Formula, Symmetry, Method, Highest phonon frequency [cm-1]
CaZn2Ge2O7, No. 113, ML-r²SCAN, 877